Neural-network predictions (not first-principles results)

Q: What does ML-r²SCAN give for the Sn–S antisite pair in tin sulfide Sn21S8 (I4/m) (charge: 0)?
A: The antisite pair formation energy (nearby sites) is 0.87 eV.